Hf$_{6}$Ta$_{3}$Nb$_{4}$N$_{17}$ [I$\bar{4}$m2]
functional: ML-r2SCAN meta-GGA
estimated band gap: 0.00 eV

LiVO$_{3}$ (lithium metavanadate) [P2$_{1}$/c]
functional: ML-r2SCAN meta-GGA
r2SCAN-calculated ε$_{inf}$: 3.56

V$_{3}$Mn$_{3}$Fe$_{4}$Si$_{2}$C$_{2}$ [F$\bar{4}$3m]
functional: ML-r2SCAN meta-GGA
compression modulus: 186 GPa

amorphous Si84Sc16 oxynitride with 8% N
functional: an ML model of a learned potential
ρ$_{mass}$: 2.45 g/cm³

PdPt$_{6}$Al [P4/mmm]
functional: ML-r2SCAN meta-GGA
formation energy per atom: -0.37 eV/atom

Hg$_{x}$Zn$_{1-x}$Te (x = 0.375)–CdTe heterointerface, (001) orientation, at the in-plane lattice constant of GaSb
functional: ML-HSE06 + spin-orbit coupling
remark: this method failed a lab check
conduction band discontinuity ΔE$_{c}$ (positive if higher in the second layer): 0.15 eV

Dy$_{2}$S$_{3}$ (dysprosium(III) sulfide) [Pnma]
functional: ML-r2SCAN+rVV10
hole eff. mass: 0.81 m₀

cubic ZrC(100)/cubic MgO(100)
functional: ML-r2SCAN+rVV10
remark: this method failed a lab check
ideal work of separation: 0.77 J/m²

Li6CdGe3Te2S8 [C2]
functional: ML-HSEsol
static dielectric constant: 7.8

Ge–ZnS$_{0.125}$Se$_{0.625}$Te$_{0.25}$ heterointerface, (110) orientation, at the in-plane lattice constant of In$_{0.75}$Al$_{0.25}$P
functional: ML-HSE06 + spin-orbit coupling
remark: this method failed a lab check
valence band discontinuity ΔE$_{v}$ (positive if higher in the first layer): 1.26 eV

CsKSrI$_{4}$ [R3c]
functional: ML-r2SCAN+D4
remark: without LO-TO splitting
ω$_{max}$(Γ): 138 cm^-1

SrCdSn3SeO7 [P-1]
functional: ML-r2SCAN meta-GGA
isotope-pure κ$_{ph}$ at T = 300 K, averaged over directions (BTE, r2SCAN): 2.38 W/m-K

a-SiO$_{2}$-B$_{2}$O$_{3}$-P$_{2}$O$_{5}$ (molar ratio 76.5:16.7:6.8)
functional: ML-r2SCAN+rVV10
remark: a learned potential made the glass
Young's modulus of elasticity: 50.0 GPa

Sn$_{3}$H$_{8}$C$_{3}$N$_{6}$ [P2$_{1}$/c]
functional: ML-r2SCAN+rVV10
hole eff. mass: 1.87 m₀

a-N$_{0.88}$H$_{0.12}$ (3.084 g/cc)
functional: ML-r2SCAN+rVV10
remark: a learned potential made the glass
per-atom formation energy: 0.15 eV/atom

InSb channel with an a-Y$_{2}$O$_{3}$ dielectric
functional: ML-r2SCAN with hybrid band edges
remark: a learned potential made the glass; this method failed a lab check
conduction band discontinuity ΔE$_{c}$ (positive if higher in the insulator): 2.93 eV

(301) SbIn$_{2}$Ga surface [Pnma]
functional: ML-r2SCAN meta-GGA
WF: 4.16 eV

Ru$_{4}$Al$_{13}$ [R$\bar{3}$m]
functional: ML-r2SCAN meta-GGA
compression modulus: 142 GPa

a-Se$_{72}$Si$_{21}$S$_{7}$
functional: ML-r2SCAN with HSE06's shift
remark: a learned potential made the glass; this method failed a lab check
estimated optical gap E$_{opt}$ from Tauc extrapolation: 1.85 eV

N$_{10}$H$_{12}$O$_{3}$ [P$\bar{1}$]
functional: ML-HSE06 hybrid DFT
estimated band gap: 4.72 eV

cubic RuAl(110)/cubic KMgH$_{3}$(110)
functional: ML-r2SCAN+rVV10
remark: this method failed a lab check
ideal work of separation: 1.80 J/m²

InAs$_{1-x}$P$_{x}$ (x = 0.125)–In$_{x}$Ga$_{1-x}$As (x = 0.125) heterointerface, (110) orientation, at the in-plane lattice constant of GaAs
functional: ML-HSE06 + spin-orbit coupling
remark: this method failed a lab check
valence band discontinuity ΔE$_{v}$ (positive if higher in the first layer): 0.30 eV

In$_{3}$GaO$_{6}$ [P$\bar{1}$]
functional: ML-r2SCAN meta-GGA
compression modulus: 168 GPa

Zn$_{0.8125}$Mg$_{0.1875}$S$_{0.1875}$Te$_{0.8125}$–Zn$_{x}$Cd$_{1-x}$Se (x = 0.375) heterointerface, (110) orientation, at the in-plane lattice constant of Ge
functional: ML-HSE06 + spin-orbit coupling
remark: this method failed a lab check
conduction band discontinuity ΔE$_{c}$ (positive if higher in the second layer): -0.78 eV